Estimated by a model fitted to DFT

Compound  Theory  Remark  Work of separation [J/m²]
tetragonal zirconium dihydride (101) on a cubic Nb3Al2C(110) substrate  surrogate r²SCAN+rVV10  -  2.53
Pm-3m TiTc(110) on P63/mmc Co(0001)  surrogate r²SCAN+rVV10  -  4.89
Immm K2PtS2(011) on I-42d CuInSe2(110)  surrogate r²SCAN+rVV10  -  0.49
Cmcm TiSi2(010) on Im-3m Na(100)  surrogate r²SCAN+rVV10  -  1.26
Fm-3m Au(110) on Fd-3m Si(100)  surrogate r²SCAN+rVV10  this method failed a lab check: work of separation  2.44
B2 TiTc(110) on a tetragonal copper aluminum disulfide (110) substrate  surrogate r²SCAN+rVV10  this method failed a lab check: work of separation  2.32
delafossite PtCoO2(01-12) on a rhombohedral sodium nitrate (0001) substrate  surrogate r²SCAN+rVV10  this method failed a lab check: work of separation  0.58
rhombohedral Bi4Se3(0001) on a tetragonal bismuth oxyselenide (103) substrate  surrogate r²SCAN+rVV10  this method failed a lab check: work of separation  0.43
orthorhombic palladium diselenide (001) on a pyrite-type ruthenium diselenide (100) substrate  surrogate r²SCAN+rVV10  -  0.85
trigonal discandium carbide (0001) on a hcp lutetium(10-11) substrate  surrogate r²SCAN+rVV10  -  2.35
tetragonal K2MgH4(001) on a tetragonal lanthanum oxyfluoride (100) substrate  surrogate r²SCAN+rVV10  -  0.75
cubic ytterbium(111) on a hexagonal hafnium(0001) substrate  surrogate r²SCAN+rVV10  -  2.43
calcium(111)/Hf-ended strontium hafnate (101) interface  surrogate r²SCAN+rVV10  this method failed a lab check: a work of adhesion's change between two substrates  1.3
cubic LaPt2(110) on a cubic rubidium calcium fluoride (110) substrate  surrogate r²SCAN+rVV10  this method failed a lab check: work of separation  1
I4/mcm Mo5Si3(110) on P63mc CuI(11-20)  surrogate r²SCAN+rVV10  this method failed a lab check: work of separation  1.51
tantalum nitride (10-10) (P-6m2) on a tetragonal Nb3B2(111) substrate  surrogate r²SCAN+rVV10  -  3.33